compound	method	remark	conduction band offset of β-Al₀.₂₅Ga₁.₇₅O₃ with respect to β-Ga₂O₃ [eV]
β-Ga₂O₃/β-(AlₓGa₁₋ₓ)₂O₃ (x = 0.125) heterojunction, strained to β-In₀.₂₅Ga₁.₇₅O₃ (010)	an ML model of a dielectric-dependent hybrid + SOC	this method failed a lab check	0.22